Rough figures, taken from calculations and perturbed at random.

Question: For GeS on MoS2 (remark: this method failed a lab check: barrier for holes), what is the ΔEv (MoS2 relative to GeS) in approximate r2SCAN+rVV10 with HSE06 band edges? Answer: about -0.94 eV.
Applied to an In2Se3-oct/PdS2 van der Waals heterostructure (remark: this method failed a lab check: barrier for holes), approximate r2SCAN+rVV10 with HSE06 band edges gives the ΔEv (PdS2 relative to In2Se3-oct) as 1.03 eV.
Entry for a MoS2/MoTe2 van der Waals heterostructure (remark: this method failed a lab check: barrier for holes): approximate r2SCAN+rVV10 with HSE06 band edges ΔEv (MoTe2 relative to MoS2) = 1.4 eV.
For a PtSeTe/WTeS van der Waals heterostructure (remark: this method failed a lab check: barrier for holes), the ΔEv (WTeS relative to PtSeTe) expected from approximate r2SCAN+rVV10 with HSE06 band edges is -1.1 eV.
Note that the approximate r2SCAN+rVV10 with HSE06 band edges ΔEv (GaS relative to BiOBr) for a BiOBr/GaS van der Waals heterostructure (remark: this method failed a lab check: barrier for holes) is about 1.46 eV.
